Estimates for ideal, clean interfaces

surrogate r2SCAN+rVV10 run on Ni (111) (Fm-3m) on a BaMg2Sb2 (0001) (P-3m1) substrate (remark: this method failed a lab check: work of separation) finished: work of separation W_sep = 1.95 J m-2
surrogate r2SCAN+rVV10 run on HfIr3 (100) (Pm-3m) on a NdCd (111) (Pm-3m) substrate finished: work of separation W_sep = 4.18 J m-2
surrogate r2SCAN+rVV10 run on Nb3Si2 (111) (P4/mbm) on a ThN (100) (Fm-3m) substrate finished: work of separation W_sep = 2.22 J m-2
surrogate r2SCAN+rVV10 run on BaAg2 (011) (Imma) on a ThSe (100) (Fm-3m) substrate finished: work of separation W_sep = 0.81 J m-2
surrogate r2SCAN+rVV10 run on Pb (111) (Fm-3m) on a ThIr5 (0001) (P6/mmm) substrate finished: work of separation W_sep = 3.05 J m-2
surrogate r2SCAN+rVV10 run on Y4C5 (100) (Pbam) on a Co (10-10) (P63/mmc) substrate finished: work of separation W_sep = 2.29 J m-2
surrogate r2SCAN+rVV10 run on I4/mcm Zr2Si(211) on P63/mmc Tm(10-10) finished: work of separation W_sep = 2.75 J m-2
surrogate r2SCAN+rVV10 run on TiAl (001) (P4/mmm) on a BaSnO3 (110) (Pm-3m) substrate (remark: this method failed a lab check: work of separation) finished: work of separation W_sep = 3.96 J m-2
surrogate r2SCAN+rVV10 run on SmSF (001) (P4/nmm) on a BaTe (100) (Fm-3m) substrate finished: work of separation W_sep = 0.35 J m-2
surrogate r2SCAN+rVV10 run on YbIn (110) (Pm-3m) on a Si (110) (Fd-3m) substrate (remark: this method failed a lab check: work of separation) finished: work of separation W_sep = 2.33 J m-2
surrogate r2SCAN+rVV10 run on RuAl(110) on CdF2(110) (fluorite structure) (remark: this method failed a lab check: a work of adhesion's change between two substrates) finished: work of separation W_sep = 1.57 J m-2
surrogate r2SCAN+rVV10 run on I4/mcm CuAl2(101) on P21/m In6S7(001) (remark: this method failed a lab check: work of separation) finished: work of separation W_sep = 1.13 J m-2
surrogate r2SCAN+rVV10 run on Li (100) (Im-3m) on a Ca2Ge (001) (Pnma) substrate (remark: this method failed a lab check: work of separation) finished: work of separation W_sep = 0.93 J m-2
surrogate r2SCAN+rVV10 run on Fm-3m Ir(111) on Pnnm FeP2(010) (remark: this method failed a lab check: work of separation) finished: work of separation W_sep = 4.27 J m-2
surrogate r2SCAN+rVV10 run on Pm-3m NbO(100) on Fd-3m ScNi2(111) finished: work of separation W_sep = 3.91 J m-2
surrogate r2SCAN+rVV10 run on TiAl(101) on LiTaO3(10−10) (lithium niobate structure) (remark: this method failed a lab check: a work of adhesion's change between two substrates) finished: work of separation W_sep = 2.04 J m-2